Estimates, from a fitted model

For each compound: ML-estimated band gap [eV]; ML-estimated formation enthalpy [eV/atom]; ML-estimated volume per atom V₀ [Å³]; ML-estimated melting point T_m [K]
La11V0.8As3.2O26 is 3.64, -3.24, 15.52, 2000
Cs2SnBr1.99Cl4.01 is 3.82, -1.69, 32.5, 770
Sr2EuNbO6 is 3.46, -3.35, 14.32, 2400
Ca2CoOs0.95Ir0.05O6 is 0.43, -2.16, 11.34, 1600
KTbSe2 [R-3m] is 3.02, -2.00, 29.0, 1700
BaCaSiS4 is 4.07, -1.86, 24.7, 1600
Ba3SiBr2 [Fddd] is 0.96, -1.57, 39.1, 1300
Sb0.002Bi0.038Te0.06Pb0.98Se0.98 is 0.22, -0.47, 29.0, 1300
ZnCr2CuSe5 is 0.96, -0.67, 20.3, 1300
BaCu(OH)4·H2O is 3.08, -1.39, 9.83, 780
CeTmSe3 is 1.10, -2.14, 25.9, 1800
PtAlBiO4 is 1.73, -1.83, 12.69, 1500
K2Pb2.8Ba0.2C3O9F2 is 4.36, -1.83, 14.80, 1100
GdMg0.75Cd3.25B3O10 is 4.04, -2.43, 11.67, 1500
Sc0.4In0.6P0.42As0.58 is 0.86, -0.70, 24.3, 1300
Na1.88Li0.12FeSe2 is 1.46, -0.95, 23.3, 1000
Cu0.06Ni0.94Cl2 is 3.06, -1.03, 20.5, 940
La2V2PO9 is 2.06, -3.15, 12.74, 1900
GdHWO5 is 4.13, -2.58, 11.96, 1400
ErV2FeO8 is 1.97, -2.61, 12.97, 1500
Cu6CO8Se is 2.06, -0.83, 11.94, 990
H21N6O13P3Ru2 is 2.65, -1.03, 8.79, 580
EuNO4 is 3.25, -1.69, 12.45, 950
Ba3Al2(OH)12 is 5.71, -1.97, 10.42, 880
Ba2Cr2CoSb4O16 is 2.24, -2.09, 13.06, 1700
Sb0.08Bi0.92SeI [Pnma] is 1.34, -0.35, 32.2, 800
CuGa0.23Cr0.77O2 is 2.98, -1.70, 10.92, 1800
ordered MgSe0.5S0.5 is 4.67, -1.64, 19.43, 1800
K3Mg3Zn3C12N13 is 6.65, -0.23, 19.72, 600
Cs2AgBi0.12Sb0.88Br6 is 2.14, -1.23, 35.8, 800
Bi(CrS2)3 is 0.72, -0.75, 18.60, 1400
AgGa0.95Al0.05S2 is 2.72, -0.65, 21.2, 1200